Estimates from a network trained on simulations for possibly hypothetical materials:

compound  space group  case  theory  remark  result
BaAl2O(BO3)2  P21/m  (20-1) surface  an ML model of the study of adsorption in HSE06 (starting from r²SCAN's structures)  -  adsorption energy of CO by HSE06 -0.22 eV
Y₂GeSe  R3̄m  Vac_Se⁰, Se-rich regime  ML-DFT-r2SCAN  -  formation energy 5.00 eV
trigonal BaZnO₂(011̄2)/tetragonal Ga₂AsP(100) [zincblende (110)]  -  -  ML-r²SCAN+rVV10 with HSE06 band edges  -  valence offset (film less substrate) -2.11 eV
Nb₂Se₉  P1̄  Br_Se  ML-DD-RSH-CAM  further charges may be stable  transition level above valence band (0/-1) 0.66 eV
MnCoO₂(0 1 0) surface  Pna2₁  from the bulk band edges  ML-DFT-r2SCAN  -  ionization potential 4.68 eV
NbSb₆Te₂₀  R3m  -  ML-DFT-r2SCAN  -  bulk modulus 19.8 GPa
Ca₄SiP  P4/mmm  -  ML-DFT-r2SCAN  -  formation energy -0.79 eV per atom
NbIr2Te3  P21/m  (10-1) surface  ML-DFT-r2SCAN  -  adsorption energy of H by r2SCAN 0.11 eV
Na₃Sc₂(BO₃)₃  R3̄c  -  ML-DFT-r2SCAN  -  hole mass 2.18 m_e
Sb₂Te₂S  R3̄m  -  ML-r²SCAN+rVV10  -  hole mass 0.172 m_e
amorphous Hf71Zr29 oxynitride with 47% N  -  -  ML-r²SCAN+rVV10  a learned potential made the glass  Young's modulus 161 GPa
BaCo₂(AsO₄)₂  P3̄  -  ML-HSE06, on the structure from r²SCAN+U  -  electronic permittivity in HSE06 2.80
YGe₃  P3m1  -  ML-DFT-r2SCAN  -  predicted band gap 0.00 eV
CaLa₂Co₂MoO₁₀  P2₁  -  ML-DFT-r2SCAN  -  static dielectric constant 41.3
rhombohedral NiTiO₃(0001) with an orthorhombic GeF₂(101) overlayer  -  -  ML-r²SCAN+rVV10  this method failed a lab check  work of separation 1.02 J/m²
Pr₂ZrO₅  Pnma  temperature: 300  ML-DFT-r2SCAN  -  mean lattice thermal conductivity with one isotope of each element at 300 K by the Boltzmann equation in r2SCAN 5.2 W/(m K)